Estimated by a model fitted to DFT

Within ML-predicted r2SCAN+rVV10, Be(10-10) on an AlN(11-20) substrate (remark: this method failed a lab check: work of separation) is found to have an ideal work of separation of 2.11 J/m^2.

V3Ge(110) on an YPtSb(110) substrate was studied in ML-predicted r2SCAN+rVV10 (remark: this method failed a lab check: work of separation), where its ideal work of separation equals 3.17 J/m^2.